Estimates for ideal, clean interfaces

We ran ML-estimated r2SCAN+rVV10 on Fe(110)/W5Si3(101) (remark: this method has passed no lab check, and failed one on pairs that react) and found that its work of separation is 4.61 J m-2.
We ran ML-estimated r2SCAN+rVV10 on orthorhombic LaGaO3(001) deposited on trigonal Si3N4(10-10) and found that its work of separation is 3.93 J m-2.
We ran ML-estimated r2SCAN+rVV10 on NiAl(110)/GaPO4(01−12) (remark: this method failed a lab check: a work of adhesion's change between two substrates) and found that its work of separation is 0.97 J m-2.
When I-42d AgGaS2(103) on Ibam SiSe2(100) is calculated with ML-estimated r2SCAN+rVV10, the work of separation is 0.24 J m-2.
We ran ML-estimated r2SCAN+rVV10 on cubic K(110) deposited on cubic GeTe(100) (remark: this method failed a lab check: work of separation) and found that its work of separation is 0.7 J m-2.
When tetragonal Nb3Si2(110) deposited on tetragonal MoSi2(101) is calculated with ML-estimated r2SCAN+rVV10, the work of separation is 4.1 J m-2.
When tetragonal Cr5B3(112) deposited on trigonal SnS2(0001) is calculated with ML-estimated r2SCAN+rVV10 (remark: this method failed a lab check: work of separation), the work of separation is 3.64 J m-2.
We ran ML-estimated r2SCAN+rVV10 on Pm-3m BaZrO3(100) on Fm-3m ZrO2(111) and found that its work of separation is 1.72 J m-2.
We ran ML-estimated r2SCAN+rVV10 on I4/mmm TaNi2(001) on I4/mmm Y2BiO2(001) and found that its work of separation is 2.93 J m-2.
When P63/mmc Nd(0001) on I4/mcm Ta5Si3(110) is calculated with ML-estimated r2SCAN+rVV10, the work of separation is 3.18 J m-2.
We ran ML-estimated r2SCAN+rVV10 on hexagonal Ru(0001) deposited on cubic YSe(100) and found that its work of separation is 2.24 J m-2.
When trigonal Zr5Te6(10-11) deposited on cubic ScPt3(110) is calculated with ML-estimated r2SCAN+rVV10, the work of separation is 2.52 J m-2.
When hexagonal Dy(10-10) deposited on TiSi2(010) [Cmcm] is calculated with ML-estimated r2SCAN+rVV10, the work of separation is 3.39 J m-2.
When cubic LuMg(100) deposited on hexagonal ZrNi3(0001) is calculated with ML-estimated r2SCAN+rVV10, the work of separation is 3.42 J m-2.
When cubic Mo3Si(100) deposited on tetragonal TiSb2(110) is calculated with ML-estimated r2SCAN+rVV10, the work of separation is 2.97 J m-2.
We ran ML-estimated r2SCAN+rVV10 on P63mc GaN(0001)A on P63mc ZnS(10-10) and found that its work of separation is 1.06 J m-2.
We ran ML-estimated r2SCAN+rVV10 on Fm-3m MgO(100) on R-3m Ba2NF(10-14) and found that its work of separation is 0.71 J m-2.
We ran ML-estimated r2SCAN+rVV10 on tetragonal TaRu(101) deposited on hexagonal Pd2Si(11-21) and found that its work of separation is 3.71 J m-2.
We ran ML-estimated r2SCAN+rVV10 on orthorhombic Ni2Ge(100) deposited on monoclinic Bi2In4S9(001) (remark: this method failed a lab check: work of separation) and found that its work of separation is 1.33 J m-2.
We ran ML-estimated r2SCAN+rVV10 on cubic NaBr(100) deposited on rhombohedral RbTmS2(0001) and found that its work of separation is 0.18 J m-2.
We ran ML-estimated r2SCAN+rVV10 on Pm-3m NiAl(110) on I4/mmm La2O2Te(103) (remark: this method failed a lab check: work of separation) and found that its work of separation is 1.1 J m-2.
We ran ML-estimated r2SCAN+rVV10 on orthorhombic ZrSi(001) deposited on orthorhombic FeAs2(010) (remark: this method failed a lab check: work of separation) and found that its work of separation is 1.89 J m-2.
When Fm-3m TaN(100) on Pnma Cr3C2(001) is calculated with ML-estimated r2SCAN+rVV10, the work of separation is 3.64 J m-2.
We ran ML-estimated r2SCAN+rVV10 on orthorhombic ZrGe2(021) deposited on hexagonal MoP(10-10) and found that its work of separation is 1.81 J m-2.